Values estimated by a neural network for materials that may not exist (not simulated directly):

ML-DFT-r2SCAN predicts that Ag₅Co₄Sr (P4/mmm) has an average acoustic velocity of 2.17 km s⁻¹.
ML-DFT-r2SCAN predicts that Mg2Ir3Ge (R-3m) has an average acoustic velocity of 2.63 km s⁻¹.
ML-DFT-r2SCAN gives Rh₁₈Pt₄InAl₁₅Ti₄ (Cmmm) an average acoustic velocity of 3.18 km s⁻¹.
ML-DFT-r2SCAN predicts that Nb11Cr (Immm) has an average acoustic velocity of 2.13 km s⁻¹.
ML-r2SCAN+rVV10 predicts that Cs₂S₃ (Cmc2₁) has an average acoustic velocity of 1.65 km s⁻¹.
ML-DFT-r2SCAN gives Ir₈Rh₃Ti (P3̄m1) an average acoustic velocity of 3.65 km s⁻¹.
ML-DFT-r2SCAN gives Au₃Pd₄Cu₂Zn₃ (P3̄1m) an average acoustic velocity of 2.03 km s⁻¹.
ML-DFT-r2SCAN predicts that Co₅Y₄Ba (P4/mmm) has an average acoustic velocity of 2.66 km s⁻¹.
ML-r2SCAN+rVV10 gives YO (I4̄3m) an average acoustic velocity of 3.22 km s⁻¹.
ML-DFT-r2SCAN predicts that Ba2CaIn3Sn4 (P-4m2) has an average acoustic velocity of 1.45 km s⁻¹.
ML-DFT-r2SCAN gives Ag3Mg2PtS6 (C2/m) an average acoustic velocity of 2.22 km s⁻¹.
ML-DFT-r2SCAN gives Ca₄Fe₃C₃N₂ (C2/m) an average acoustic velocity of 3.85 km s⁻¹.
ML-DFT-r2SCAN predicts that FeErBa₂O₆ (Fm3̄m) has an average acoustic velocity of 3.92 km s⁻¹.
ML-DFT-r2SCAN predicts that PdAg₆SeS₄ (R3̄m) has an average acoustic velocity of 1.48 km s⁻¹.
ML-DFT-r2SCAN predicts that Zn₃MgCa₂ (P3̄m1) has an average acoustic velocity of 2.75 km s⁻¹.
ML-DFT-r2SCAN gives Co₂ScLa₆Sr₂N₆O₁₂ (C2/c) an average acoustic velocity of 3.47 km s⁻¹.